Estimates for ideal, clean interfaces

We ran estimated r²SCAN+rVV10 on Pbam Ru5Si3(010) on P4/mmm BaNb4O6(001) and found that its work per unit area to separate the interface into two free surfaces is 1.82 J/m².

We ran estimated r²SCAN+rVV10 on a rhombohedral LaCuO<sub>2</sub>(01-12)/tetragonal Sr<sub>2</sub>TiO<sub>4</sub>(001) stack and found that its work per unit area to separate the interface into two free surfaces is 1.09 J/m².

When a cubic ScAl<sub>3</sub>(110)/monoclinic TaSe<sub>3</sub>(001) stack is calculated with estimated r²SCAN+rVV10, the work per unit area to separate the interface into two free surfaces is 1.55 J/m².

We ran estimated r²SCAN+rVV10 on a hexagonal Hf(0001)/cubic Yb(110) stack and found that its work per unit area to separate the interface into two free surfaces is 2.05 J/m².

We ran estimated r²SCAN+rVV10 on an α-Pa(110)/rhombohedral NaHoS<sub>2</sub>(10-14) stack (remark: this method failed a lab check: work of separation) and found that its work per unit area to separate the interface into two free surfaces is 1.93 J/m².

We ran estimated r²SCAN+rVV10 on an orthorhombic Co<sub>2</sub>Si(001)/rhombohedral ZnSnF<sub>6</sub>(01-12) stack (remark: this method failed a lab check: work of separation) and found that its work per unit area to separate the interface into two free surfaces is 0.68 J/m².

We ran estimated r²SCAN+rVV10 on Zn(0001) in contact with ZrN(110) (rock salt type) (remark: this method has passed no lab check, and failed one on pairs that react) and found that its reversible work per unit area to separate the interface into two free surfaces is 2.23 J/m².

When a cubic NiAl(110)/trigonal CdAs<sub>2</sub>O<sub>6</sub>(10-10) stack is calculated with estimated r²SCAN+rVV10 (remark: this method failed a lab check: work of separation), the work per unit area to separate the interface into two free surfaces is 2.99 J/m².

We ran estimated r²SCAN+rVV10 on a tetragonal NbP(001)/L21 Co<sub>2</sub>FeAl(111) stack and found that its work per unit area to separate the interface into two free surfaces is 4.82 J/m².

We ran estimated r²SCAN+rVV10 on a trigonal Ti<sub>2</sub>O(01-11)/rhombohedral Ti<sub>2</sub>O<sub>3</sub>(11-20) stack and found that its work per unit area to separate the interface into two free surfaces is 2.53 J/m².

We ran estimated r²SCAN+rVV10 on Fddd BaAu2P4(011) on P63/mmc BaAgP(10-12) and found that its work per unit area to separate the interface into two free surfaces is 1.18 J/m².

We ran estimated r²SCAN+rVV10 on an orthorhombic IrGe(001)/tetragonal InBi(001) stack and found that its work per unit area to separate the interface into two free surfaces is 1.39 J/m².

When P-62m Pd2Ge(11-21) on I4/mmm KAgO(101) is calculated with estimated r²SCAN+rVV10 (remark: this method failed a lab check: work of separation), the work per unit area to separate the interface into two free surfaces is 1.28 J/m².

We ran estimated r²SCAN+rVV10 on Pt<sub>3</sub>Sn(111) in contact with Ti<sub>2</sub>N(110) (anti-rutile type) (remark: this method has passed no lab check, and failed one on pairs that react) and found that its reversible work per unit area to separate the interface into two free surfaces is 3.94 J/m².

When a tetragonal TaO<sub>2</sub>(100)/hexagonal Sm(0001) stack is calculated with estimated r²SCAN+rVV10, the work per unit area to separate the interface into two free surfaces is 2.32 J/m².

When a trigonal Pd<sub>3</sub>P<sub>2</sub>S<sub>8</sub>(0001)/hexagonal InGaO<sub>3</sub>(0001) stack is calculated with estimated r²SCAN+rVV10, the work per unit area to separate the interface into two free surfaces is 0.5 J/m².